| Formula | Symmetry | Method | ε(0) |
|---|---|---|---|
| Ca₂AgO₃ | No. 2 | ML-r2SCAN | 21 |
| Pb₃S₄ | No. 135 | ML-r2SCAN | 33 |
| SrCu3Ge4O12 | P-1 | ML-r2SCAN and HSE06 | 9 |
| Lu₄N₂S₃ | No. 12 | ML-r2SCAN | 14 |
| PbZn₂₆S₂₇ | No. 216 | ML-r2SCAN | 10 |
| CaGeMoO6 | P-31c | ML-r2SCAN and HSE06 | 21 |
| As₆TcO₁₂ | No. 36 | ML-r2SCAN and HSE06 | 9 |
| Nd₂ScC₂Br₄N₄ | No. 2 | ML-r2SCAN | 10 |